Estimated by a model fitted to DFT

I4/mmm ZrAl₃(001) on Pnma SrNbO₃(010)
functional: ML-r²SCAN+rVV10
work of interfacial separation: 2.44 J/m2

P4132 Nb3Al2C(100) on Pm-3m YZn(100)
functional: ML-r²SCAN+rVV10
work of interfacial separation: 3.36 J/m2

P6₃/mcm Zr₅Si₃(0001) on R3m Sb₂TeSe₂(0001)
functional: ML-r²SCAN+rVV10
remark: this method failed a lab check: work of separation
work of interfacial separation: 2.29 J/m2

I4/mmm ZrAl3(101) on Pnma Pt2Ge3(100)
functional: ML-r²SCAN+rVV10
work of interfacial separation: 3.23 J/m2

Pm3̄m ThTe(110) on P2₁3 RuSi(110)
functional: ML-r²SCAN+rVV10
remark: this method failed a lab check: work of separation
work of interfacial separation: 2.53 J/m2

Cmc21 Zn2PN3(100) on Pm-3m TlCl(110)
functional: ML-r²SCAN+rVV10
work of interfacial separation: 0.65 J/m2

Fd3̄m PrPt₂(111) on P6₃/mmc Ti₃Al(0001)
functional: ML-r²SCAN+rVV10
work of interfacial separation: 3.61 J/m2

P3̄1m Ta₂N(112̄1̄) on P4/mmm NbRu(110)
functional: ML-r²SCAN+rVV10
work of interfacial separation: 4.46 J/m2

Fm-3m Rh(110) on Fddd RuAl2(111)
functional: ML-r²SCAN+rVV10
remark: this method failed a lab check: work of separation
work of interfacial separation: 4.83 J/m2

Cmcm ZrSi(010) on P4/nmm Ba2OTe(001)
functional: ML-r²SCAN+rVV10
remark: this method failed a lab check: work of separation
work of interfacial separation: 0.47 J/m2

P63/mmc Zr(10-10) on Pnma Cr3C(011)
functional: ML-r²SCAN+rVV10
work of interfacial separation: 4.46 J/m2

Pm3̄m BaMoO₃(110) on P6₃/mmc Ti(101̄1)
functional: ML-r²SCAN+rVV10
work of interfacial separation: 3.36 J/m2

P4₂/mnm RuO₂(110) on Pm3̄m MgAg(110)
functional: ML-r²SCAN+rVV10
work of interfacial separation: 2.76 J/m2

P6₃mc Ru₇B₃(112̄0) on Fm3̄m LaMg₃(111)
functional: ML-r²SCAN+rVV10
work of interfacial separation: 3.83 J/m2

interface between La(111) and Fe2P-structured Pd₂Si(0001)
functional: ML-r²SCAN+rVV10
remark: this method has passed no lab check, and failed one on pairs that react
work of separation (WoS): 3.05 J/m2

Pm3̄m PaIr₃(110) on Pbam Bi₂Al₄O₉(010)
functional: ML-r²SCAN+rVV10
remark: this method failed a lab check: work of separation
work of interfacial separation: 2.07 J/m2

Pnma Cr₃C₂(101) on P6₃/mmc Nb₂AlC(0001)
functional: ML-r²SCAN+rVV10
work of interfacial separation: 5.26 J/m2

interface between Au(001) and rock salt-structured HfC(110)
functional: ML-r²SCAN+rVV10
remark: this method has passed no lab check, and failed one on pairs that react
work of separation (WoS): 3.14 J/m2

P-421m BaSe3(001) on Fm-3m ScN(100)
functional: ML-r²SCAN+rVV10
work of interfacial separation: 0.52 J/m2

P3̄m1 SiTe₂(0001) on P4/mbm Ta₃B₂(110)
functional: ML-r²SCAN+rVV10
work of interfacial separation: 3.03 J/m2

I4/mmm TiGa₃(001) on Cmc2₁ Bi₂GeO₅(110)
functional: ML-r²SCAN+rVV10
remark: this method failed a lab check: work of separation
work of interfacial separation: 1.98 J/m2

I4₁/amd Sn(100) on Fd3̄m C(110)
functional: ML-r²SCAN+rVV10
remark: this method failed a lab check: work of separation
work of interfacial separation: 2.43 J/m2

R3̄ ZnSnF₆(011̄2) on C2/c ZnSiO₃(110)
functional: ML-r²SCAN+rVV10
work of interfacial separation: 0.71 J/m2

Im-3m Mo(100) on Pnma SrSnO3(001)
functional: ML-r²SCAN+rVV10
remark: this method failed a lab check: work of separation
work of interfacial separation: 3.22 J/m2

Pnma ZrPtGe(100) on F-43m InSb(110)
functional: ML-r²SCAN+rVV10
remark: this method failed a lab check: work of separation
work of interfacial separation: 2.13 J/m2

interface between Sc(0001) and wurtzite-structured GaN(101̄0)
functional: ML-r²SCAN+rVV10
remark: this method failed its lab check
work of separation (WoS): 3.14 J/m2

P4₂/nmc HfO₂(101) on Fm3̄m Rb₂PtCl₆(111)
functional: ML-r²SCAN+rVV10
work of interfacial separation: 0.52 J/m2

interface between Pd(001) and lithium niobate-structured LiNbO₃(112̄0)
functional: ML-r²SCAN+rVV10
remark: this method failed a lab check: a work of adhesion's change between two substrates
work of separation (WoS): 1.04 J/m2

P4/mbm V3B2(201) on F-43m LiZnP(110)
functional: ML-r²SCAN+rVV10
remark: this method failed a lab check: work of separation
work of interfacial separation: 2.6 J/m2

Pm3̄m SmRh(100) on Cmc2₁ Bi₂SiO₅(100)
functional: ML-r²SCAN+rVV10
remark: this method failed a lab check: work of separation
work of interfacial separation: 3.14 J/m2

P6₃/mmc Ru(101̄1) on R3̄m PdCoO₂(011̄2)
functional: ML-r²SCAN+rVV10
work of interfacial separation: 3.25 J/m2

Pm-3n V3Si(111) on Fm-3m ThO2(111)
functional: ML-r²SCAN+rVV10
remark: this method failed a lab check: work of separation
work of interfacial separation: 2.33 J/m2